Machine-learning estimates, not calculations

monoclinic ZrO<sub>2</sub> in P2<sub>1</sub>/c, fluorine-manganese pair (F<sub>O</sub>–Mn<sub>i</sub>)
functional: ML-predicted hybrid DFT (HSE06)
complex binding energy ((F<sub>O</sub>–Mn<sub>i</sub>)<sup>+</sup> from F<sub>O</sub><sup>+</sup> + Mn<sub>i</sub><sup>0</sup>, positive if bound): 0.08 eV